# Surrogate-model predictions for known or invented materials (not calculations)

With ML-r2SCAN+rVV10, we obtain for a neutral S vacancy in ZnNa<sub>2</sub>SiTe<sub>2</sub>S<sub>2</sub> in C2 (S-rich) a formation enthalpy of 2.76 eV.
With ML-DFT (r2SCAN), we obtain for Ag<sub>5</sub>CuV<sub>6</sub>Sr<sub>2</sub> in Cmce a ħω_p of 2.21 eV.
With ML-DFT (r2SCAN), we obtain for ScCuZr<sub>2</sub>Ge in Pmmn a formation energy from the elements of -0.48 eV atom⁻¹.
With ML-RPBE, we obtain for the (011) surface plane of Nb<sub>4</sub>Ta<sub>6</sub>Sr<sub>3</sub>Ra<sub>2</sub>O<sub>30</sub> in Pnma a RPBE E<sub>ad</sub>(CO) of -0.43 eV.
Calculations on glassy Sb<sub>58</sub>Se<sub>28</sub>S<sub>14</sub> with ML-r2SCAN+D3 (remark: a learned potential made the glass) yield an estimated band gap (tail states excluded) of 1.16 eV.
Calculations on Ir with Zr in solid solution (600 K) with ML-DFT (r2SCAN) yield a Gibbs energy of GB segregation of -0.77 eV.
Calculations on FeTi<sub>2</sub>NaCl<sub>15</sub> in P2<sub>1</sub> with ML-r2SCAN+U+rVV10 and HSE06 yield a static dielectric constant of 7.3.
With ML-DFT (r2SCAN), we obtain for Ga<sub>4</sub>Sc<sub>3</sub>LaCs<sub>24</sub>Sb<sub>16</sub> in P-43m a G of 7.1 GPa.
With ML-DFT (r2SCAN), we obtain for In2Os3RuAu20I6 in P4/mmm a ħω_p of 2.54 eV.
With ML-DFT (r2SCAN), we obtain for PtRh<sub>6</sub>Ni<sub>2</sub> in C2/m a ρ(300 K) of 17.7 uOhm cm.
With ML-G0W0 with spin-orbit coupling, we obtain for YKCl<sub>4</sub> in P2/c an estimated E<sub>gap</sub> of 8.11 eV.
With ML-DFT (r2SCAN), we obtain for the (112) surface plane of Ni<sub>6</sub>Mg<sub>13</sub>O<sub>18</sub> in I4<sub>1</sub>/amd a work function φ of 3.75 eV.